Calculated results with some random noise added

approximate HSE06 predicts that the nearest-neighbour pair of an extra O atom between lattice sites and a single H interstitial in α-quartz SiO2 in P3221 has an energy gain upon H_i(+1) + O_i(-2) → H_i–O_i(-1) of 3.73 eV.

approximate HSE06 predicts that a nearest-neighbor pair of zirconium substituting for hafnium and titanium replacing a hafnium atom in ferroelectric orthorhombic HfO2 has a neutral complex dissociation energy of 0.42 eV.